ML estimates

- BeHgTe2 (Pmc21), Hg vacancy, in the growth that favours it most: ML-r2SCAN+rVV10 with HSE06 band edges (remark: further charges may be stable) midgap formation energy 0.2 eV
- Bi3LaTe6 (No. 11), antisite Bi on the La sublattice (BiLa), at the chemical potential limit most favorable to the defect: ML-r2SCAN+rVV10 with HSE06 band edges (remark: further charges may be stable) midgap formation energy 0.1 eV
- BaO7Ti2Zn2 (No. 63), Ba vacancy (VBa), at the chemical potential limit most favorable to the defect: ML-r2SCAN with HSE06 band edges (remark: further charges may be stable) midgap formation energy 1.4 eV
- AlSb3Sr3 (No. 64), Si substituting for Al (SiAl), at the chemical potential limit most favorable to the defect: ML-r2SCAN+rVV10 with HSE06 band edges (remark: further charges may be stable) midgap formation energy 0.6 eV
- C10H11ClO3 (No. 9), antisite Cl on the H sublattice (ClH), at the chemical potential limit most favorable to the defect: ML-r2SCAN with HSE06 band edges (remark: further charges may be stable) midgap formation energy 1.4 eV
- AgBSe3Zn (No. 4), B interstitial (B_i): an ML model of the study of a defect (r2SCAN, against HSE06's band edges) (remark: further charges may be stable) mid-gap defect formation energy in the most favourable chemical-potential limit 3.3 eV
- Nb2O12Sr4Te (No. 160), O interstitial (O_i), at the chemical potential limit most favorable to the defect: ML-r2SCAN with HSE06 band edges (remark: further charges may be stable) midgap formation energy 2.4 eV
- Ra3Sn2Te6 (No. 167), H interstitial (H_i): an ML model of the study of a defect (r2SCAN, against HSE06's band edges, with one trapped carrier's self-interaction removed) (remark: further charges may be stable) mid-gap defect formation energy in the most favourable chemical-potential limit 1.4 eV
- Bi2O4Sr (No. 12), Pb substituting for Bi (PbBi): an ML model of the study of a defect (r2SCAN+rVV10, against HSE06's band edges) (remark: further charges may be stable) mid-gap defect formation energy in the most favourable chemical-potential limit 0.4 eV
- FeGa3 (P42/mnm), Si on Ga's site, in the growth that favours it most: ML-r2SCAN with HSE06 band edges (remark: further charges may be stable) midgap formation energy 0.1 eV
- Li4SiO4 (Cmcm), interstitial C, in the growth that favours it most: ML-r2SCAN with HSE06 band edges (remark: further charges may be stable) midgap formation energy 5.6 eV
- O10Si3SrY2 (No. 2), N substituting for O (NO), at the chemical potential limit most favorable to the defect: ML-r2SCAN with HSE06 band edges (remark: further charges may be stable) midgap formation energy 1.4 eV